Learned estimates of DFT results for materials that may not exist (not first-principles results).

When amorphous 49Ta$_{2}$O$_{5}$-41Nb$_{2}$O$_{5}$-10Y$_{2}$O$_{3}$ (mol%) is calculated with ML-r2SCAN+rVV10 (remark: a learned potential made the glass), the modulus of elasticity is 79 GPa.
We ran ML-r2SCAN with HSE06 band edges on $\mathrm{Si_{Ga}}$ in AlGaO$_{8}$Ta$_{2}$ (Pmc2$_{1}$, No. 26) (remark: further charges may be stable) and found that its (0/+1) charge transition level above the VBM is 4.41 eV.
We ran ML-RPBE on a (100) slab of GaSb (gallium antimonide) (C2/m, No. 12) and found that its workfunction is 4.31 eV.
We ran an ML model of a learned potential on a-Sn$_{15}$As$_{15}$Te$_{70}$ and found that its volumetric mass density is 5.78 g/cc.
We ran ML-r2SCAN+U and HSE06 on BrCe$_{2}$ClO$_{2}$ (P4mm, No. 99) and found that its static relative permittivity is 17.5.
When As$_{6}$InLaTlY$_{3}$ (Pmm2, No. 25) is calculated with ML-r2SCAN+rVV10, the modulus of rigidity (G) is 40.4 GPa.
We ran ML-r2SCAN on Ba$_{2}$F$_{13}$La$_{2}$Rb (P3m1, No. 156) and found that its hole mass is 10.9 m₀.
We ran ML-r2SCAN+rVV10 with HSE06 band edges on the Co$_{2}$AlSi$_{2}$(11$\bar{2}$0) [P$\bar{3}$m1]/PtS$_{2}$(0001) [P$\bar{3}$m1] contact (remark: this method failed a lab check) and found that its n-type Schottky barrier height is 0.54 eV.
We ran ML-r2SCAN on NPt$_{2}$Sr$_{6}$ (P2$_{1}$/c, No. 14) and found that its modulus of rigidity (G) is 15.0 GPa.
We ran ML-r2SCAN with HSE06 band edges on the VB–Ga$_{2}$AsSb(001) interface (remark: this method failed a lab check) and found that its n-type Schottky barrier height is 0.14 eV.
We ran ML-r2SCAN, quasi-harmonic to first order on AsAu$_{2}$Th$_{2}$ (C2/c, No. 15) and found that its average linear CTE at 300 K (r2SCAN) is 10.8 ppm/°C.
When the (100) surface of C6H11Cl3O2 (P21) (from the bulk band edges) is calculated with ML-HSE06, the ionisation energy is 7.16 eV.